Estimated by a model fitted to DFT

Within ML-predicted r2SCAN+rVV10, cubic ZnGa2O4 (100) on tetragonal CdGeAs2 (100) is found to have an ideal work of separation (W_sep) of 1.43 J/m^2. hexagonal YSi2 (11-20) on orthorhombic YSi (001) was studied in ML-predicted r2SCAN+rVV10, where its ideal work of separation (W_sep) equals 1.49 J/m^2. Within ML-predicted r2SCAN+rVV10, MgCu2-type YPt2 (111) on cubic YMg (110) is found to have an ideal work of separation (W_sep) of 3.35 J/m^2. Within ML-predicted r2SCAN+rVV10, Ru (0001)/ZrSi (210) (remark: this method has passed no lab check, and failed one on pairs that react) is found to have a separation work of 4.05 J/m^2.